Surrogate-model predictions

I4/mcm Co2B(110) on Pm-3n Mo3Si(100) was studied in ML-predicted r²SCAN+rVV10, where its work of separation equals 5.1 J/m². Within ML-predicted r²SCAN+rVV10, a film of Pnma Fe3C (010) on Pm-3m TiRe (110) is found to have a work of separation of 4.98 J/m². R-3m RbNdS2(10-11) on F-43m BAs(110) was studied in ML-predicted r²SCAN+rVV10, where its work of separation equals 0.44 J/m². a film of P63/mmc NiSb (10-11) on Im-3m Na (110) was studied in ML-predicted r²SCAN+rVV10, where its work of separation equals 1.37 J/m². Within ML-predicted r²SCAN+rVV10, P63/mmc Tb(10-10) on Fm-3m ScAs(100) is found to have a work of separation of 1.98 J/m². a film of Fm-3m ZrC (100) on Fm-3m Na2S (110) was studied in ML-predicted r²SCAN+rVV10 (remark: this method failed a lab check: work of separation), where its work of separation equals 0.68 J/m². Within ML-predicted r²SCAN+rVV10, a film of P63/mmc Hf3Al3C5 (0001) on Fm-3m ZrO2 (111) (remark: this method failed a lab check: work of separation) is found to have a work of separation of 2.44 J/m². Within ML-predicted r²SCAN+rVV10, a film of Pm-3m YbPd (111) on Fddd RuGa2 (001) (remark: this method failed a lab check: work of separation) is found to have a work of separation of 3.12 J/m². a film of P63/mmc Be (0001) on I4/mmm Cs2HgO2 (001) was studied in ML-predicted r²SCAN+rVV10 (remark: this method failed a lab check: work of separation), where its work of separation equals 0.51 J/m². I4/mmm ZrAl3(001) on Fm-3m Ag(110) was studied in ML-predicted r²SCAN+rVV10, where its work of separation equals 2.35 J/m². a film of Pm-3n V3Sb (111) on Fm-3m Mg2Si (111) was studied in ML-predicted r²SCAN+rVV10 (remark: this method failed a lab check: work of separation), where its work of separation equals 2.05 J/m². a film of I4/mcm Mo5Ge3 (101) on Fm-3m Ag (110) was studied in ML-predicted r²SCAN+rVV10, where its work of separation equals 2.2 J/m². a film of P21/c SrNb2O6 (010) on Cc Cu2GeSe3 (010) was studied in ML-predicted r²SCAN+rVV10, where its work of separation equals 0.65 J/m². Within ML-predicted r²SCAN+rVV10, a film of P4/nmm LaOBr (001) on Pnma Sb2Se3 (100) is found to have a work of separation of 0.16 J/m². Within ML-predicted r²SCAN+rVV10, a film of P-3m1 Ge2Sb2Te5 (0001) on R-3m B (01-12) is found to have a work of separation of 2.07 J/m². NiAl(110) on Si-ended Mo3Si(110) (A15 structure) was studied in ML-predicted r²SCAN+rVV10 (remark: this method has passed no lab check, and failed one on pairs that react), where its work of separation equals 3.06 J/m². a film of Fm-3m YH2 (110) on Cmcm NiB (111) was studied in ML-predicted r²SCAN+rVV10, where its work of separation equals 2.25 J/m². a film of Pm-3m ScPt (111) on P6/mmm SrPd5 (11-21) was studied in ML-predicted r²SCAN+rVV10, where its work of separation equals 3.07 J/m². a film of P6/mmm NbAu2 (10-11) on I4/mcm CoSn2 (101) was studied in ML-predicted r²SCAN+rVV10, where its work of separation equals 2.21 J/m². a film of R-3m CuAlO2 (01-12) on R-3m GaGeTe (0001) was studied in ML-predicted r²SCAN+rVV10, where its work of separation equals 0.35 J/m². Within ML-predicted r²SCAN+rVV10, a film of I4/mmm ZrAl3 (001) on Pm-3m ScRh3 (111) is found to have a work of separation of 4.3 J/m². a film of Pm-3m ScAl3 (110) on P43212 Cu2S (101) was studied in ML-predicted r²SCAN+rVV10 (remark: this method failed a lab check: work of separation), where its work of separation equals 2.01 J/m². Within ML-predicted r²SCAN+rVV10, a film of P-3m1 HfTe2 (0001) on Fm-3m TiC (100) is found to have a work of separation of 0.45 J/m². a film of I4/mcm Fe2B (101) on Fd-3m Si (110) was studied in ML-predicted r²SCAN+rVV10 (remark: this method failed a lab check: work of separation), where its work of separation equals 3.37 J/m². a film of Immm V3B4 (001) on P42/mnm IrO2 (110) was studied in ML-predicted r²SCAN+rVV10, where its work of separation equals 4.46 J/m². Within ML-predicted r²SCAN+rVV10, a film of Pnma Co2Si (100) on R-3m SrCN2 (11-20) (remark: this method failed a lab check: work of separation) is found to have a work of separation of 1.35 J/m². Within ML-predicted r²SCAN+rVV10, a film of C2/c ZrMo2O8 (001) on Fd-3m Ge (110) is found to have a work of separation of 0.93 J/m². Within ML-predicted r²SCAN+rVV10, a film of Pnma Nb2C (100) on P-31m CdAs2O6 (10-10) (remark: this method failed a lab check: work of separation) is found to have a work of separation of 4.28 J/m². Within ML-predicted r²SCAN+rVV10, a film of P-31c Ti6O (0001) on Fd-3m TiW (111) [bcc (111)] is found to have a work of separation of 4.69 J/m². Within ML-predicted r²SCAN+rVV10, Ca (001)/antifluorite-structured Li2O (110) (remark: this method failed a lab check: a work of adhesion's change between two substrates) is found to have a work of separation of 0.76 J/m². Within ML-predicted r²SCAN+rVV10, Fm-3m Ca(110) on I4/mmm In(001) is found to have a work of separation of 1.8 J/m². Within ML-predicted r²SCAN+rVV10, a film of P-6m2 WN (10-10) on P21/c Co2Al9 (001) is found to have a work of separation of 2.01 J/m².